Rough figures, taken from calculations and perturbed at random

β-Si₃N₄, B incorporated on the Si sublattice (B_Si) by approximate hybrid DFT (HSE06) -> transition level above valence band (0/-1) 1.11 eV
monoclinic Ga₂O₃, Ca-F pair (Ca_Ga–F_O) by approximate hybrid DFT (HSE06) -> transition level above valence band (+1/0) -0.04 eV
4H-SiC (space group P6₃mc), Be-O pair (Be_Si–Oᵢ) by approximate hybrid DFT (HSE06) (remark: Be_Si–O_i can rearrange into a lower defect; at or just beyond a band edge in HSE06) -> transition level above valence band (+1/0) 0.01 eV
monoclinic ZrO₂ (space group P2₁/c), La-F pair (La_Zr–Fᵢ) by approximate hybrid DFT (HSE06) (remark: La_Zr–F_i(+1) can rearrange into a lower defect; the host may rearrange around La_Zr–F_i(+1); a lower state of La_Zr–F_i(+1) may be missing; the host may rearrange around La_Zr–F_i(0)) -> transition level above valence band (+1/0) 0.35 eV